Properties predicted by machine learning for materials that may not exist (not simulated directly).

Calculations on AlRuGa (Pnma) with ML-r²SCAN yield a reflectivity for light of wavelength 650 nm of 49.0 %.
With ML-r²SCAN, we obtain for BaY6C3B6O24Br2 (P3m1) a phonon free energy at 298 K of 75 meV/atom.
Calculations on gadolinium sulfofluoride (P63/mmc) with ML-r²SCAN yield a 11 component of the elastic stiffness tensor in Voigt notation of 159 GPa.
Calculations on Mg11Mn2O13 (Immm) with ML-r2SCAN+U yield a magnetization of 0.001 T.
With ML-r²SCAN, we obtain for Li2PaF7 (C2/c) an energy of zero-point lattice vibrations of 53.6 meV/atom.
Calculations on Sr2NiZn3Ga4 (P-4m2) with ML-r²SCAN yield a minimum Drude plasma frequency over polarization directions of 3.85 eV.
Calculations on PmAlRh2S2O12 (P1) with ML-r2SCAN+U+rVV10 yield a cell volume per atom of 11.2 Å3/atom.
Calculations on Ni3Sb4O6F6 (I-43m) with ML-r2SCAN+U and HSE06 yield an IIR of the strongest band of 3460 km/mol.